# Surrogate-model predictions

[ML-r2SCAN+rVV10] (1 3 -1)-oriented Cr5Te6 surface [Cm, monoclinic]: work function = 4.8 eV
[ML-DFT (r2SCAN)] (1 1 0)-oriented Zr4MnCu surface [I422, tetragonal]: work function = 3.5 eV
[ML-DFT (r2SCAN)] (1 0 1)-oriented YWB surface [P42/mmc, tetragonal]: work function = 3.2 eV
[ML-DFT (r2SCAN)] (01-12)-oriented Fe3Si2 surface [R-3m, rhombohedral]: work function = 4.7 eV
[ML-r2SCAN+rVV10] (0 0 1)-oriented Na3Ta6Sn2Sb4 surface [C2/m, monoclinic]: work function = 2.8 eV
[ML-DFT (r2SCAN)] BaPdSb [P63/mmc], (10-10) surface: work function = 3.6 eV
[ML-DFT (r2SCAN)] (20-21)-oriented Mg2Rh3Si surface [P63/mmc, hexagonal]: work function = 4.2 eV
[ML-r2SCAN+rVV10] (1 1 1)-oriented AcAgTe surface [P4/nmm, tetragonal]: work function = 3.0 eV